orthorhombic HfSc7 (space group Immm), (031)-oriented surface; ML-r2SCAN meta-GGA; work function: 3.40 eV
tetragonal Zr2Br (space group I4/mmm), (110)-oriented surface; ML-r2SCAN meta-GGA; work function: 3.51 eV
ZrPd2Ga5 (space group P4/mbm), (100) surface; ML-r²SCAN+rVV10; work function: 4.51 eV
orthorhombic Tb2ZnN (space group Cmcm), (150)-oriented surface; ML-r2SCAN meta-GGA; work function: 2.96 eV